The (10-11) surface of TiFe6Ge6 [P6/mmm] was studied in ML-r2SCAN, where its work function φ equals 4.65 eV.

Within ML-r2SCAN+rVV10, Ti3AuSb5 [P-421m] is found to have an estimated band gap of 0.00 eV.

CuAu3(100) [Pm-3m]/AlO2H(100) [Pnma] was studied in ML-r2SCAN+rVV10 with HSE06 band edges (remark: this method failed a lab check), where its n-type SBH equals 3.77 eV.

monoclinic Ca4ScO(BO3)3 [Cm] was studied in ML-r2SCAN, where its effective mass of holes equals 2.98 m_0.

triclinic B23H16 [P-1] was studied in ML-r2SCAN+rVV10, where its E_f equals -0.06 eV per atom.

Within ML-r2SCAN+rVV10 with HSE06 band edges, the Ga(010)/fluorite-structured CeO2(111) interface is found to have an n-type SBH of 0.76 eV.

Within ML-r2SCAN with HSE06 band edges, YB12 on BP(001) (remark: this method failed a lab check) is found to have an n-type SBH of 1.00 eV.

Within ML-HSE06, the (20-1) surface of AgCu2(SO4)2(OF)2 [C2/m] (from the bulk band edges) is found to have a VBM depth below vacuum of 9.26 eV.

Within ML-r2SCAN+rVV10, triclinic C15H14O2S [P-1] is found to have an effective mass of holes of 8.6 m_0.

Within ML-r2SCAN+rVV10 with HSE06 band edges, the ZrN(100)–1L Sb2Te3 interface (remark: this method failed a lab check) is found to have an n-type SBH of -0.44 eV.

monoclinic CaPa2AlZnF17 [Pc] was studied in ML-r2SCAN, where its E_f equals -3.78 eV per atom.

Within ML-r2SCAN, rhombohedral Nb4VP [R-3m] is found to have a shear modulus of elasticity of 70 GPa.

the Tl(0001)/M′-fergusonite-structured YTaO4(010) interface was studied in ML-r2SCAN+rVV10 with HSE06 band edges, where its n-type SBH equals 0.89 eV.

Within ML-r2SCAN, the (Cr_Mo + Mo_Cr) defect complex in triclinic CrW2Mo2O15 [P-1] (charge: 0) is found to have a formation energy of a pair of neighbouring anti-site defects of 1.21 eV.

Within ML-r2SCAN with HSE06 band edges, NbGe2 on Ga2AsP(001) (remark: this method failed a lab check) is found to have an n-type SBH of 1.08 eV.

tetragonal CaRe2Ge2 [I4/mmm] was studied in ML-PBEsol, where its bulk resistivity at room temperature equals 40.9 micro-ohm cm.

TlAlS2 [P-4] (at 300 K) was studied in ML-r2SCAN, where its kL (no isotope scattering) equals 0.70 W/mK.

C11H8IN3O [P-1] was studied in ML-r2SCAN+rVV10, where its shear modulus of elasticity equals 5.3 GPa.

S vacancy in MgScAlS4 [Imma] was studied in ML-HSE06 (remark: further charges may be stable), where its acceptor ionization energy (-1/0) equals 2.42 eV.

Within ML-r2SCAN+rVV10, orthorhombic Li2BaSiSe4 [I222] is found to have a shear modulus of elasticity of 18.9 GPa.

tetragonal La5AuSe8 [I-4] was studied in ML-r2SCAN+rVV10 (remark: without LO-TO splitting), where its highest optical phonon frequency at Γ equals 183 cm^-1.

amorphous S oxynitride with 20% N was studied in ML-HSE06 (remark: a learned potential made the glass), where its estimated E_gap (incl. tail states) equals 4.25 eV.

Within ML-HSE06 with spin–orbit coupling, In0.125Al0.875N/Cd0.0625Zn0.9375O on GaN(0001) (remark: this method failed a lab check) is found to have a ΔEv (In0.125Al0.875N relative to Cd0.0625Zn0.9375O) of -0.56 eV.

Pd3Hf on amorphous SiO2 was studied in ML-r2SCAN (remark: a learned potential made the glass; this method failed a lab check), where its effective work function equals 4.26 eV.